# A fitted model's guesses for materials that may not exist

| formula | method | remark | static relative permittivity εr |
|---|---|---|---|
| amorphous Zr0.56Nb0.44O2.22 | ML-DFT (r2SCAN) | a learned potential made the glass | 23.5 |